Machine-learning estimates, not calculations

crystal & functional & remark & work of separation [J/m²] \\
\hline
bcc K(100)/PbFCl-type BaHCl(001) & surrogate r²SCAN+rVV10 & this method failed a lab check: work of separation & 0.17 \\
scheelite-type HfGeO4(001)/ε-ZnO2H2(101) & surrogate r²SCAN+rVV10 & - & 1.08 \\
P-6m2 WC(10-10) on R-3m PtCoO2(0001) & surrogate r²SCAN+rVV10 & - & 5.85 \\
tetragonal NbAs(001)/tetragonal ZrAl3(001) & surrogate r²SCAN+rVV10 & - & 3.4 \\
rock-salt LiH(100)/chalcopyrite CuBS2(110) & surrogate r²SCAN+rVV10 & - & 0.38 \\
Cmcm TiSi2(021) on Pm-3m TiIr3(110) & surrogate r²SCAN+rVV10 & - & 5.4 \\
α-MoB(001)/cubic YH2(111) & surrogate r²SCAN+rVV10 & - & 2.82 \\
orthorhombic PtSi(100)/hexagonal PtSn(10-11) & surrogate r²SCAN+rVV10 & - & 2.6 \\